Learned estimates of DFT results for possibly hypothetical materials (not simulated directly).

MnRhIr3 [Cm] by ML-DFT-r2SCAN -> G-modulus 156 GPa
YSc2O4I [P4/mmm] by ML-DFT-r2SCAN -> static εr 17.4